A fitted model's guesses for real and hypothetical materials (not simulated directly):

Al7GaAu5O16 [P21212] | ML-r²SCAN | Young's modulus of elasticity: 218 GPa
KGaSnAs<sub>2</sub> [P-1, no. 2] | ML-r²SCAN+rVV10 | Young's modulus of elasticity: 44.5 GPa
La<sub>2</sub>CdSi<sub>2</sub> [P4/mbm, no. 127] | ML-r²SCAN | Young's modulus of elasticity: 102 GPa
CuCrH<sub>8</sub> [P31m, no. 157] | ML-r²SCAN+D4 | Young's modulus of elasticity: 44.4 GPa